Wherever a method is named below, the value is a machine-learned estimate of what it would give, not a calculation or measurement. Some random noise has been added.

With exchange and correlation described by estimated r2SCAN, the interface segregation energy (lowest-energy interface site minus semiconductor bulk site) for Al at a site normally held by Si located at the Si(001)/amorphous ScTaO4 boundary (remark: an idealized interface; a learned potential made the glass) is -0.8 eV.
Next is In on a host lattice site at the Sb/Si(110) interface (remark: an idealized interface), where estimated r2SCAN puts the segregation energy (final minus initial energy as the dopant leaves the semiconductor interior for the best interface site) at -1.0 eV.
According to estimated r2SCAN+rVV10, the relaxed work of adhesion for the TiN(001)/FeB-type TiSi(210) interface after the addition of 3.1 Cl atoms per square nanometre (remark: this method has passed no lab check, and failed one on pairs that react) equals 0.8 J/m2.
The predicted total binding energy (fully separated minus clustered, neutral charge states throughout) for the Te2AlV cluster in silicon, using estimated HSE06, is 7.1 eV.
